LaSnPo [P-3m1] | ML-r²SCAN | B0 25.9 GPa